# Predictions of a model fitted to DFT for real and hypothetical materials

[an ML model of a dielectric-dependent hybrid + SOC] interface of β-(InxGa1−x)2O3 (x = 0.125) with β-(AlxGa1−x)2O3 (x = 0.75), strained to β-Al1.25Ga0.75O3 (010) (remark: this method failed a lab check): CBM of β-Al1.5Ga0.5O3 relative to β-In0.25Ga1.75O3 = 1.90 eV
[ML-HSE06 + SOC] In0.75Ga0.25As0.75Sb0.25/In0.0625Al0.9375As0.125Sb0.875 on In0.625Al0.375As(001) (remark: this method failed a lab check): CBM of In0.0625Al0.9375As0.125Sb0.875 relative to In0.75Ga0.25As0.75Sb0.25 = 0.99 eV
[ML-r²SCAN] Ac2O2(CO3) in Cmcm, No. 63, (001) surface plane: ionisation energy = 4.89 eV
[ML-r²SCAN] amorphous SiO2/HfO2 with an oxide layer of 75% Po and 25% Nb (remark: a learned potential made the glass; this method failed a lab check; the HfO2 is largely crystalline): V_t shift = -0.855 V